These calculated values have been blurred a little, so none is exact

Crystal	System	Method	Remark	(+5/+3) charge transition level above the VBM [eV]
m-hafnium(IV) oxide	pair made of a N dopant on an O site and a Li interstitial defect (N_O–Liᵢ)	approximate DFT-HSE06	N_O–Li_i(+5) may not be converged	1.27